Provenance: each value below was estimated by a machine-learned model emulating the named method, and none was calculated or measured. Some random noise has been added.

The short answer is that the ML-estimated hybrid DFT (HSE06) binding energy (positive if they attract) (between neutral defects) for a complex of Sn-site Be and Sn-site Au in α-SnO is 0.61 eV.
This section concerns interstitial iron neighboring interstitial hydrogen in wurtzite GaN, whose binding energy Eb (neutral pair from neutral constituents, positive if bound) in ML-estimated hybrid DFT (HSE06) is 1.4 eV.
For the Cr_Zr-N_i complex in monoclinic ZrO2, the ML-estimated hybrid DFT (HSE06) binding energy (positive if they attract) (between neutral defects) is 2.13 eV.
Next is substitutional Se on the Si site at the plane of contact between RhSb (relaxed from COD 9009911) and Si(100) (remark: an idealized interface), where ML-estimated DFT (r2SCAN) puts the best-site segregation energy (interface minus semiconductor interior) at -2.0 eV.
Checked the ML-estimated r²SCAN+rVV10 relaxed work of separation (cost per unit area of detaching the film, with the impurity on the more favourable face) for the interface between CuAu(101) and YB6(111) containing Al at a coverage of 0.39 ML (remark: this method has passed no lab check, and failed one on pairs that react) and got 1.8 J/m^2.
The binding energy of the complex (neutral pair from neutral constituents, positive means attraction) that ML-estimated hybrid DFT (HSE06) assigns to a vacancy of O next to C on O's site in MgO (Fm-3m) is 2.30 eV.
Question: For an overlayer of Ag(001) on polar orthorhombic hafnia-structured HfO2(210) with 2.6e14 atoms/cm² of H at the buried interface (remark: this method failed a lab check: a work of adhesion's change between two substrates), what is the relaxed work of separation (impurity left on the energetically preferred surface) in ML-estimated r²SCAN+rVV10? Answer: 0.98 J/m^2.
Within the ML-estimated hybrid DFT (HSE06) approximation, the E_bind for neutral defects (positive means attraction) for the Fe_Ge-Hᵢ complex in zincblende SiGe (an ordered alloy) takes the value about 2.3 eV.
In the case of Ir(111)/KCl(001) with 9.3 C atoms per square nanometre between film and substrate (remark: this method failed a lab check: a work of adhesion's change between two substrates), the impurity-modified work of separation from ML-estimated r²SCAN+rVV10 is 0.4 J/m^2.
The ML-estimated hybrid DFT (HSE06) trap binding energy (last interstitial only, all species neutral, positive if trapped) for an extra Ti atom between lattice sites bound to a dopant-vacancy complex of composition GeV in diamond cubic Si (Fd-3m) is 3.0 eV.
When a complex of a Mg substitutional on In and an interstitial Mn atom in CuAu-type InGaAs2 (ordered alloy structure) is treated with ML-estimated hybrid DFT (HSE06), the binding energy (positive if they attract) (between neutral defects) is 1.4 eV.
If you need the binding energy (positive if they attract) (between neutral defects) for a pair made of a Sb-on-Ge substitution and a S-on-Si substitution in zincblende Si0.5Ge0.5 (F-43m, ordered alloy), ML-estimated hybrid DFT (HSE06) gives 1.1 eV.
ML-estimated hybrid DFT (HSE06) predicts the binding energy (positive if they attract) (between neutral defects) for a Sb atom occupying an O lattice site paired with a W interstitial in Cu2O (#224) to be 1.8 eV.
In this work, the dopant segregation energy (best interface site relative to the semiconductor interior, negative if the interface is preferred) for the GdSi (FeB type)/Ge(110) interface with one F atom in an interstitial position (remark: an idealized interface) at the ML-estimated DFT (r2SCAN) level is -3.2 eV.
According to ML-estimated DFT (r2SCAN), the dopant segregation energy (best interface site relative to the semiconductor interior, negative if the interface is preferred) for the Ni2Ge/Ge(110) heterointerface hosting Se at a site normally held by Ge (remark: an idealized interface) equals -1.6 eV.
Result for Si on O's site next to Si on O's site in HfO2 (Pca21), ML-estimated hybrid DFT (HSE06) level, binding energy (positive if they attract) (between neutral defects): about -0.2 eV.
Question: For the W(Si)-Fe(i) complex in zinc-blende Si0.5Ge0.5 (an ordered alloy), what is the E_b (neutral pair from neutral constituents, positive means attraction) in ML-estimated hybrid DFT (HSE06)? Answer: 2.42 eV.
The entry for a complex of manganese at an interstitial site and a substitutional molybdenum impurity in diamond cubic Si (Fd3̄m, cubic) records the ML-estimated hybrid DFT (HSE06) binding energy (positive if they attract) (between neutral defects) as about 2.1 eV.
